Estimates, from a fitted model

Columns: ML-estimated dielectric constant ε_∞; ML-estimated volume per atom [Å^3]; ML-estimated bulk modulus K [GPa]; ML-estimated static dielectric constant
Zn2BO4: 2.9 11.54 110 6.7
CsInBr$_4$: 2.9 38.6 10 6.5
Al0.12Ga0.38In0.5P0.9Si0.1: 10 22.4 77 13
Zn$_{0.97}$Mn$_{0.03}$S: 5.2 19.86 77 9
Rb2Si4O9: 2.5 13.20 90 6.6
K$_2$Eu$_3$Al$_2$Te$_7$: 5.9 35.2 23 10
K$_8$SeO$_7$: 2.4 19.79 33 7.4
Ba$_2$LiReN$_4$: 5.4 16.94 74 16
Cd$_2$Si: 17 21.9 63 23
Nb$_2$AgS$_5$: 14 19.36 67 23
SrMnF5.88Cl0.12: 2.5 12.70 54 9
CaCu$_3$Zr$_4$O$_{12}$: 5.1 11.24 190 45
rhodium(III) bromide: 6.1 25.5 24 6.4
K$_4$Gd$_4$Ir$_5$O$_{18}$: 6.4 13.83 120 14
scandium bromide (R$\bar{3}$): 3.8 30.3 15 7.4
NdCrSe$_2$O: 10 18.22 100 20
Cr2Co0.9Cu0.1Se4: 14 18.67 66 17
tellurium tetrabromide: 5.3 35.4 10 9
MgGa$_4$O$_7$: 3.1 12.06 140 9
Ba2Fe12Ni2O22: 5.2 11.73 150 16
Au$_2$O$_2$Se: 7.4 16.56 54 10
Ca$_4$Nb$_2$O$_9$: 4.1 12.80 130 17
Al$_2$FeS$_4$: 5.9 19.05 59 10
Be$_3$Te$_3$Mo$_2$W$_2$S$_8$: 9 20.0 52 12